Neural-network predictions for real and hypothetical materials (not simulated directly).

ML-r2SCAN run on InRbO₂ (I4̄2d, no. 122), (110) face, from the bulk band edges finished: ionization potential = 4.88 eV
ML-HSE06 run on LiSbSe₂ (R3̄, no. 148), (314̄2) face, from the bulk band edges finished: ionization potential = 5.46 eV